Machine-learning estimates, not calculations

InSe(0001) [P6̄m2] with a Mg₃Sb₂(011̄1) overlayer by ML-r2SCAN+rVV10 → work of separation per unit area 0.1 J/m^2
Mo₂B(001) with a LaMg(100) overlayer by ML-r2SCAN+rVV10 → work of separation per unit area 3.34 J/m^2
Fm-3m PaN(100) on I41md TaAs(103) by ML-r2SCAN+rVV10 → work of separation per unit area 2.28 J/m^2
LaMg₂(111) with a VH₂(111) overlayer by ML-r2SCAN+rVV10 → work of separation per unit area 2.02 J/m^2